Rough figures, taken from calculations and perturbed at random

formula  case  method  remark  pair binding energy for V_{Hf}⁴⁻ + H_{i}⁻ → (V_{Hf}–H_{i})⁵⁻ (> 0 is attractive) [eV]
m-hafnium oxide  complex formed by a H interstitial defect and a Hf monovacancy  approximate HSE06 hybrid DFT  the host may rearrange around v_Hf–H_i(-5); v_Hf–H_i(-5) may not be converged; v_Hf(-4) may not be converged  0.69